{"compound": "tetragonal VMo2Cr3", "space_group": "P4/mmm", "method": "ML-DFT (r2SCAN)", "vl [km/s]": 6.31}
{"compound": "triclinic K2TiGe3O9", "space_group": "P1", "method": "ML-DFT (r2SCAN)", "vl [km/s]": 5.20}
{"compound": "tetragonal Sc4Co3Ga", "space_group": "P4/mmm", "method": "ML-DFT (r2SCAN)", "vl [km/s]": 5.80}
{"compound": "BaSr2Ge3F18", "space_group": "R-3", "method": "ML-DFT (r2SCAN)", "vl [km/s]": 3.45}
{"compound": "orthorhombic K(NH3)2NH2", "space_group": "C222_1", "method": "ML-r²SCAN+rVV10", "vl [km/s]": 4.62}
{"compound": "Al2Ga2Si2Ge5", "space_group": "Pba2", "method": "ML-DFT (r2SCAN)", "vl [km/s]": 5.81}
{"compound": "Ti3PtC", "space_group": "Cmcm", "method": "ML-DFT (r2SCAN)", "vl [km/s]": 6.11}
{"compound": "orthorhombic SmAsTe", "space_group": "Pnma", "method": "ML-r²SCAN+rVV10", "vl [km/s]": 4.18}
{"compound": "monoclinic NdNiGe", "space_group": "P2/m", "method": "ML-DFT (r2SCAN)", "vl [km/s]": 4.30}
{"compound": "trigonal NaPrCd2S4", "space_group": "P-3m1", "method": "ML-r²SCAN+rVV10", "vl [km/s]": 4.13}
{"compound": "orthorhombic RbNbAl2O6", "space_group": "Pmn2_1", "method": "ML-DFT (r2SCAN)", "vl [km/s]": 5.73}
{"compound": "Zr8Sc3N2O6", "space_group": "C2/m", "method": "ML-DFT (r2SCAN)", "vl [km/s]": 7.14}